Surrogate-model predictions

The Ga_Zr substitutional defect immediately neighbouring Na at a site normally held by Hf in HfZrO4 in Pc (an ordered alloy) was studied in ML-HSE06, where its binding energy (positive if they attract) (Fermi level at the host's own trapped hole's level) equals 0.85 eV.

The Na interstitial immediately neighbouring one Si atom in an interstitial position in diamond cubic Si in Fd-3m was studied in ML-predicted HSE06, where its complex binding energy, Na_i(+1) + Si_i(-1) + e⁻ → Na_i–Si_i(-1) equals 1.23 eV.

Within ML-estimated HSE06, the Si_Ge substitutional defect with an extra Be atom between lattice sites as its nearest neighbour in germanium (remark: shallow levels aren't counted) is found to have a ε(+2/0) referenced to the valence band edge of 0.24 eV.

Within ML-estimated HSE06, Ta interstitial with charge +5 in ZrSiO4 (zircon-type) is found to have a migration energy of 1.12 eV.

Be on In's site next to Mg on In's site in bixbyite In2O3 in Ia-3 was studied in ML-estimated HSE06 (remark: shallow levels aren't counted), where its ε(+1/0) referenced to the valence band edge equals 0.84 eV.

Within surrogate HSE06, C substituting for N paired with a F_N substitution in wurtzite GaN in P63mc is found to have a binding energy of the neutral pair of 2.5 eV.

Within ML-HSE06, Br in place of one Si atom paired with an extra, interstitial H atom in 3C-SiC (remark: shallow levels aren't counted) is found to have a transition level above valence band (+2/+1) of 1.45 eV.

Within ML-predicted HSE06, Nb on Zn's site next to Ti on Zn's site in cubic ZnS is found to have a reaction energy gain for Nb_Zn(0) + Ti_Zn(0) → Nb_Zn–Ti_Zn(0) of 0.29 eV.

Within ML-estimated HSE06, B substituting for Si next to a Ni interstitial in SiGe, ordered as zinc blende (the real alloy is random) is found to have an energy lowering upon pairing, B_Si(-1) + Ni_i(+1) → B_Si–Ni_i(0) of 0.52 eV.

Within ML-predicted HSE06, the nearest-neighbour pair of one Nb atom in place of a host Ga atom and the Sn-on-Ga substitution in zinc-blende GaAs (remark: shallow levels aren't counted) is found to have a +3/+2 thermodynamic level (from VBM) of 0.11 eV.

The complex formed by vanadium at an interstitial site and a Si dopant on a Hf site in monoclinic HfO₂ in No. 14 was studied in ML-estimated hybrid DFT (HSE06), where its pairing energy (energy released on pairing) for Si_Hf⁰ + vanadiumᵢ⁺ ⇌ (Si_Hf-vanadiumᵢ)⁺ equals 1.36 eV.

Within ML-predicted r2SCAN, mobile interstitial Cr in charge state +3 in α-quartz SiO2 is found to have a kinetic barrier to long-range diffusion of 0.48 eV.

Ta substituting Zn and migrating via a Zn vacancy in the +1 charge state in ZnSe (zinc-blende) was studied in estimated r2SCAN, where its migration barrier equals 1.77 eV.

A nearest-neighbor pair of a hydrogen atom at an interstitial site and the arsenic vacancy in zinc-blende AlAs was studied in ML-predicted HSE06, where its equilibrium binding energy at the conduction band's bottom equals 0.9 eV.

A pair made of a vanadium interstitial defect and zinc on the silicon site in β-trisilicon tetranitride was studied in estimated DFT-HSE06, where its binding energy Eb for EF = Ev + Eg/2 (energy cost of separating the pair) equals 2.55 eV.

Within ML-predicted HSE06, Sb at a site normally held by Zn with one Be atom in place of a host Zn atom as its nearest neighbour in wurtzite ZnO in P63mc (remark: shallow levels aren't counted) is found to have a +2/+1 level relative to the VBM of 1.66 eV.

Interstitial Hf atoms in charge state 0 in orthorhombic Si2N2O was studied in ML-estimated HSE06, where its rate-limiting migration barrier equals 1.09 eV.

P_O with a neighbouring V_O, q = +1 in MgO (rock-salt) was studied in ML-predicted r2SCAN, where its diffusion barrier equals 2.95 eV.

A complex of substitutional silicon on the molybdenum sublattice and an extra, interstitial carbon atom in molybdenite (MoS2) in P63/mmc was studied in ML-estimated HSE06, where its binding energy with the Fermi level at mid-gap equals 2.96 eV.

Within estimated HSE06, the C_B-Cu_B pair in bulk hexagonal BN is found to have a binding energy evaluated at the valence band's top of 0.34 eV.

B migration by the interstitial mechanism in ZrO2 in P42/nmc (tetragonal, charge +1) was studied in estimated r2SCAN, where its energy barrier for diffusion (excluding formation) equals 1.31 eV.

The interstitial As atom in the +3 charge state in orthorhombic YF3 was studied in surrogate r2SCAN, where its migration barrier equals 1.8 eV.

Within ML-HSE06, Ti on Al's site next to interstitial H in wurtzite AlN is found to have a binding energy for all-neutral constituents of 2.6 eV.

Within ML-estimated HSE06, a complex of chlorine on the carbon site and magnesium in place of one carbon atom in C in Fd-3m (remark: shallow levels aren't counted) is found to have a position of the +1/0 level above the VBM of 2.72 eV.